Rough figures, taken from calculations and perturbed at random.

If you need the migration energy barrier E$_m$ parallel to the (0 0 1) plane for germanium interstitial migration in corundum aluminum oxide (net charge 0), approximate r2SCAN gives about 2.38 eV.
The table lists the approximate r2SCAN E$_m$ (3D, upper bound) for Pd migration by the interstitial mechanism in HfZrO4 (Pc, ordered ferroelectric, charge 0) as 2.6 eV.
We consider the Ba(110)–rock salt-type HfC(001) interface, for which the approximate r2SCAN+rVV10 ideal work of separation is about 1.35 J m⁻².
Approximate HSE06 predicts the barrier to long-range migration in three dimensions for migration of the Ga$_{\mathrm{Ge}}$–V$_{\mathrm{Ge}}$ pair in germanium (doubly negative, unpaired electrons: 1) (remark: The final single points moved r2SCAN's barrier by -0.14 eV, so it depends on the k-points, or on which electronic state a run finds; At the lowest form or the saddle a carrier is only weakly bound, and spreads over much of the supercell; The program warned of excitonic_instability at the lowest form or on the highest hop, so an electronic state may not be the lowest) to be 1.1 eV.
For the ideal work of separation of the Cu(111)–rock salt-type SrO(110) interface (remark: this method failed a lab check: a work of adhesion's change between two substrates), approximate r2SCAN+rVV10 yields about 1.48 J m⁻².
The approximate HSE06+SOC number for the conduction-band offset (In$_{0.3125}$Al$_{0.6875}$As$_{0.0625}$P$_{0.9375}$ minus GaAs$_{0.625}$P$_{0.375}$) of GaAsP (P fraction 0.375)/In$_{0.3125}$Al$_{0.6875}$As$_{0.0625}$P$_{0.9375}$, coherently strained to (001)-oriented GaAs is -0.43 eV.
Note that the approximate r2SCAN transition level (3+/+) above E$_v$ for the fluorine–germanium complex (F$_{\mathrm{C}}$–Ge$_{\mathrm{Si}}$) in 4H-silicon carbide is 0.00 eV.
Estimated E$_{bind}$ for Fermi energy at the valence band edge (isolated defects minus complex) for the tin–carbon complex (Sn$_{\mathrm{Si}}$–C$_{\mathrm{i}}$) in silicon (approximate HSE06): 0.17 eV.
The metastable donor level (+/0) below E$_c$ obtained with approximate HSE06 for nitrogen replacing oxygen (N$_{\mathrm{O}}$) in IGZO (P2/m, #10, ordered alloy phase) is 2.5 eV.
The E$_{bind}$ for Fermi energy at the valence band edge (isolated defects minus complex) obtained with approximate HSE06 for the gallium–silicon complex (Ga$_{\mathrm{Ge}}$–Si$_{\mathrm{Ge}}$) in rutile germania (P4$_2$/mnm, #136) is 0.2 eV.
